# A fitted model's guesses for known or invented materials (not simulated directly)

compound, space group, theory, refractive index at 589 nm (along c)
ScSiMoO₆, P4₂nm, ML-r2SCAN+U shifted to the HSE06 gap, 2.45
Ta₂Ir₂SnGe, Pm, ML-r2SCAN shifted to the HSE06 gap, 4.60
Cs₃K₃BaCa₂I₄Br₈, Cm, ML-r2SCAN+rVV10 shifted to the HSE06 gap, 1.75
Mn₆CoVO₈, P4/mmm, ML-r2SCAN+U shifted to the HSE06 gap, 2.28
CaNiCrO(PO4)2, Pnma, ML-r2SCAN+U shifted to the HSE06 gap, 1.91
CsK₃Pd₂F₁₀, P4/mmm, ML-r2SCAN shifted to the HSE06 gap, 1.76
DyCeS₃, Cmcm, ML-r2SCAN shifted to the HSE06 gap, 2.56
K₃SeS₂, P-62m, ML-r2SCAN+rVV10 shifted to the HSE06 gap, 2.30
Tl₂P₂SnS₆, P-31m, ML-r2SCAN shifted to the HSE06 gap, 2.77
RaCr₂O₆, C2/m, ML-r2SCAN+U shifted to the HSE06 gap, 2.12
RbTlPdBr4, Pmmm, ML-r2SCAN+rVV10 shifted to the HSE06 gap, 2.05
Li9MnFe6(PO4)8, Pm, ML-r2SCAN+U shifted to the HSE06 gap, 1.71
NaMgAs, P4/nmm, ML-r2SCAN+rVV10 shifted to the HSE06 gap, 3.05
LaFeSbO, P4/nmm, ML-r2SCAN shifted to the HSE06 gap, 3.46
VIn₄Fe₂Sn₂F₁₂, P6₃mc, ML-r2SCAN shifted to the HSE06 gap, 2.33
C₁₈H₄₈Si₄Sn, R3, ML-r2SCAN+rVV10 shifted to the HSE06 gap, 1.71
BaNiS2, Pnma, ML-r2SCAN+rVV10 shifted to the HSE06 gap, 2.96
Na₂Fe₂OSe₂, I4/mmm, ML-r2SCAN shifted to the HSE06 gap, 2.30
Cr(SnF4)F, C2/c, ML-r2SCAN+U shifted to the HSE06 gap, 1.72
MnScO₃, R-3, ML-r2SCAN+U shifted to the HSE06 gap, 2.64
BiGeNbO₆, P-31c, ML-r2SCAN shifted to the HSE06 gap with spin–orbit coupling, 2.43
magnesium thioaluminate, P-42m, ML-r2SCAN+rVV10 shifted to the HSE06 gap, 2.18
NaLi₃P₂H₂O₆, P-1, ML-r2SCAN shifted to the HSE06 gap, 1.56
TlRuH2Cl8, P-1, ML-r2SCAN+rVV10 shifted to the HSE06 gap, 2.37